Properties predicted by machine learning for known or invented materials (not first-principles results):

## KRbEu2H12N6 (P4/mmm)
ML-r²SCAN results
spin polarization of the density of states at the Fermi level: 100 %

## orthorhombic Cu2HgSiSe2S2 (Fmm2, no. 42), H_S, in the growth that favours it most
ML-r2SCAN with HSE06 band edges results
remark: further charges may be stable
ΔEf(q = -1) with the Fermi energy at the VBM: 2.56 eV